Machine-learning estimates, not calculations

surrogate r2SCAN+rVV10 run on WC(10-10) grown on Bi4Ge3O12(100) (remark: this method failed a lab check: work of separation) finished: work of separation (WoS) = 1.2 J m-2
surrogate r2SCAN+rVV10 run on HgF2(100) grown on BaB2Se6(001) finished: work of separation (WoS) = 0.62 J m-2
surrogate r2SCAN+rVV10 run on Ti8C5(0001) grown on CuTe(001) finished: work of separation (WoS) = 2.58 J m-2
surrogate r2SCAN+rVV10 run on Os(0001)/MoO2(−101) (remark: this method has passed no lab check, and failed one on pairs that react) finished: interfacial cleavage energy = 1.58 J m-2